Estimated by a model fitted to DFT

## m-HfO2, one F atom in an interstitial position and P substituting for O on neighbouring sites
estimated HSE06 results
binding energy (positive if they attract) (P_O(+5) + F_i(-1) → P_O–F_i(+4)): 2.72 eV